Predictions of a model fitted to DFT for materials that may not exist.

CdS₀.₃₇₅Se₀.₅₆₂₅Te₀.₀₆₂₅/MgS₀.₁₈₇₅Se₀.₇₅Te₀.₀₆₂₅ heterostructure grown on ZnTe(001) by ML-HSE06 + SOC → predicted band gap E_g of MgS₀.₁₈₇₅Se₀.₇₅Te₀.₀₆₂₅ 3.14 eV
CdSe/In0.375Al0.5Ga0.125Sb on ZnSe0.3125Te0.6875(001) by ML-HSE06 + SOC → predicted band gap E_g of In₀.₃₇₅Al₀.₅Ga₀.₁₂₅Sb 0.88 eV
Zn₀.₂₅Cd₀.₇₅S₀.₅Te₀.₅/GaP heterostructure grown on InP(001) by ML-HSE06 + SOC → predicted band gap E_g of GaP 0.84 eV
In₀.₁₂₅Al₀.₇₅Ga₀.₁₂₅As/Al₀.₁₂₅Ga₀.₈₇₅As₀.₉₃₇₅Sb₀.₀₆₂₅ heterostructure grown on GaAs(001) by ML-HSE06 + SOC → predicted band gap E_g of Al₀.₁₂₅Ga₀.₈₇₅As₀.₉₃₇₅Sb₀.₀₆₂₅ 1.30 eV
GeSn (Sn fraction 0.03125)/GaAs heterostructure grown on GaAs(001) by ML-HSE06 + SOC → predicted band gap E_g of GaAs 1.30 eV
HgMgTe (Hg fraction 0.3125)/CdMgTe (Cd fraction 0.5625) heterostructure grown on CdTe(001) by ML-HSE06 + SOC → predicted band gap E_g of Cd₀.₅₆₂₅Mg₀.₄₃₇₅Te 1.98 eV
In₀.₆₈₇₅Ga₀.₃₁₂₅As₀.₄₃₇₅P₀.₅₆₂₅/Zn₀.₉₃₇₅Mg₀.₀₆₂₅S₀.₃₁₂₅Se₀.₆₈₇₅ heterostructure grown on InP(001) by ML-HSE06 + SOC → predicted band gap E_g of Zn₀.₉₃₇₅Mg₀.₀₆₂₅S₀.₃₁₂₅Se₀.₆₈₇₅ 2.01 eV
In₀.₁₂₅Al₀.₅₆₂₅Ga₀.₃₁₂₅Sb/InAsP (P fraction 0.75) heterostructure grown on AlSb(001) by ML-HSE06 + SOC → predicted band gap E_g of InAs₀.₂₅P₀.₇₅ 0.574 eV
In0.5Al0.5P/Zn0.625Cd0.375Se on GaAs(001) by ML-HSE06 + SOC → predicted band gap E_g of Zn₀.₆₂₅Cd₀.₃₇₅Se 1.83 eV
SiGe (Ge fraction 0.8125)/SiGe (Ge fraction 0.09375) heterostructure grown on Si₀.₆₂₅Ge₀.₃₇₅(001) by ML-HSE06 + SOC → predicted band gap E_g of Si₀.₉₀₆₂₅Ge₀.₀₉₃₇₅ 0.91 eV
In₀.₅Ga₀.₅As₀.₃₁₂₅P₀.₆₈₇₅/ZnCdSe (Zn fraction 0.375) heterostructure grown on CdS(110) by ML-HSE06 + SOC → predicted band gap E_g of Zn₀.₃₇₅Cd₀.₆₂₅Se 1.64 eV
InGaAs (In fraction 0.875)/InAlAs (In fraction 0.8125) heterostructure grown on GaAs(001) by ML-HSE06 + SOC → predicted band gap E_g of In₀.₈₁₂₅Al₀.₁₈₇₅As 0.80 eV
In₀.₆₈₇₅Al₀.₃₁₂₅As₀.₅P₀.₅/In₀.₉₃₇₅Al₀.₀₆₂₅As₀.₅P₀.₅ heterostructure grown on InP(001) by ML-HSE06 + SOC → predicted band gap E_g of In₀.₉₃₇₅Al₀.₀₆₂₅As₀.₅P₀.₅ 0.96 eV
In₀.₈₁₂₅Al₀.₁₈₇₅As₀.₃₇₅P₀.₆₂₅/Al₀.₈₇₅Ga₀.₁₂₅As₀.₃₇₅Sb₀.₆₂₅ heterostructure grown on InP(001) by ML-HSE06 + SOC → predicted band gap E_g of Al₀.₈₇₅Ga₀.₁₂₅As₀.₃₇₅Sb₀.₆₂₅ 1.39 eV
MgSSe (Se fraction 0.625)/InAsP (P fraction 0.8125) heterostructure grown on In₀.₉₃₇₅Al₀.₀₆₂₅P(001) by ML-HSE06 + SOC → predicted band gap E_g of InAs₀.₁₈₇₅P₀.₈₁₂₅ 1.18 eV
InAlP (In fraction 0.5)/AlPSb (Sb fraction 0.3125) heterostructure grown on GaAs(110) by ML-HSE06 + SOC → predicted band gap E_g of AlP₀.₆₈₇₅Sb₀.₃₁₂₅ 1.41 eV